# Predictions of a model fitted to DFT for real and hypothetical materials

Task: estimate the ML-r2SCAN+rVV10 result for Pb3PSe4Br (P6_3mc).
Answer: isochoric specific heat at 298 K 0.204 J/(g K)

Task: estimate the ML-r2SCAN result for RhAsTe (Pca2_1).
Answer: isochoric specific heat at 298 K 0.231 J/(g K)

Q: What does ML-r2SCAN+rVV10 give for YPS4 (yttrium thiophosphate) (I4_1/acd)?
A: The isochoric specific heat at 298 K is 0.515 J/(g K).

Q: What does ML-r2SCAN+U give for Zn2V2O7 (C2/m)?
A: The isochoric specific heat at 298 K is 0.598 J/(g K).